Neural-network predictions for known or invented materials (not calculations)

When the cubic Li(110)/tetragonal ZrH2(101) interface, fit 2 is calculated with ML-r2SCAN+rVV10 (remark: this method failed a lab check), the work of interfacial separation is 1.41 J/m2.
When La3Sn7/Si(001), with Ga segregated at the interface is calculated with ML-r2SCAN, the γ_int is 0.55 J/m2.
We ran ML-r2SCAN with HSE06 band edges on Hf5Si3/Si(110), with Sn segregated at the interface (remark: this method failed a lab check) and found that its electron barrier height is 0.38 eV.
We ran ML-HSE06 on the (1 1 0) surface of NiHo2O4 (space group I41/a, No. 88) (from the bulk band edges) (remark: 4f levels left out) and found that its IP is 5.34 eV.
When glassy Se-Te-As-Sc (26 at.% Te, 25 at.% As and 6 at.% Sc, balance Se) is calculated with an ML model of a learned potential, the density (d) is 4.68 g/cm3.
We ran ML-HSE06, on the structure from r2SCAN+rVV10 on Ca2Hf2Bi3P3O18 (space group Cc, No. 9) and found that its high-frequency dielectric constant (HSE06) is 3.79.
When La18FePd6Ru5Au7 (space group P1) is calculated with ML-HSE06, the estimated VBM–CBM gap is 0.00 eV.
We ran ML-r2SCAN on glassy tin indium silicon oxide (Sn0.46In0.29Si0.25O1.855) (remark: a learned potential made the glass) and found that its low-frequency dielectric constant is 12.1.
We ran ML-HSE06 on glassy scandium aluminum silicon oxide (Sc0.54Al0.33Si0.13O1.565) (remark: a learned potential made the glass) and found that its estimated Eg (with band tails) is 5.35 eV.
When hexagonal CaIn2P2(10-12)/cubic GaAs(111)B is calculated with ML-r2SCAN+rVV10 with HSE06 band edges, the ΔEv (film relative to the substrate) is 0.38 eV.
When the (1 0 0) surface of PtHfTe4 (space group P21/m, No. 11) is calculated with ML-r2SCAN, the surface energy per unit area is 0.08 J/m2.
When the Am–Rb antisite pair in RbAmTe2 (space group R-3m, No. 166) (charge: 0) is calculated with ML-r2SCAN+rVV10, the close anti-site pair energy is 0.88 eV.